Properties predicted by machine learning for real and hypothetical materials (not simulated directly)

## Pd2MgS in P-6m2, no. 187
ML-DFT (r2SCAN) results
predicted band gap: 0.00 eV

## AgPt8Ba3 in R3m, no. 160
ML-DFT (r2SCAN) results
predicted band gap: 0.00 eV